Machine-learning estimates, not calculations

With ML-estimated HSE06, we obtain for a nearest-neighbor pair of a Te atom occupying an O site and Na replacing a Hf atom in monoclinic HfO2 a reaction energy gain for Na_Hf(-1) + Te_O(+2) → Na_Hf–Te_O(+1) of 4.47 eV.
With ML-predicted HSE06, we obtain for substitutional Pt on the C sublattice paired with S on the C site in zinc-blende SiC a neutral-state association energy of 1.98 eV.
With ML-estimated HSE06, we obtain for the Te-on-O substitution and an interstitial H atom on neighbouring sites in InGaZnO4 [P2/m] (an ordered alloy) a binding energy (Fermi level at the valence band's top) of -1 eV.
With ML-estimated HSE06, we obtain for the 1NN complex of a single Ga atom replacing Si with the N_O substitutional defect in hafnon, HfSiO4 a pair binding energy (Ga_Si(-1) + N_O(+2) → Ga_Si–N_O(+1)) of 1.72 eV.
Calculations on the 1NN complex of one Pd atom in place of a host Si atom with an extra F atom between lattice sites in diamond cubic Si [Fd-3m] with ML-predicted HSE06 yield a binding energy (positive if they attract) (between neutral defects) of 1.34 eV.
With ML-predicted HSE06, we obtain for an In_Zr substitution paired with a P atom occupying an O site in monoclinic ZrO2 a binding energy for E_F pinned at mid-gap of 0.94 eV.
With estimated HSE06, we obtain for the nearest-neighbour configuration of the Y-on-Si substitution and B at a site normally held by Si in beta-Si3N4 [P63/m] a binding energy (positive if they attract) (between neutral defects) of 1.32 eV.
Calculations on vanadium at an interstitial site adjacent to a tin atom occupying a gallium lattice site in monoclinic Ga$_2$O$_3$ with ML-predicted HSE yield an association energy for neutral defects (> 0 is attractive) of 0.07 eV.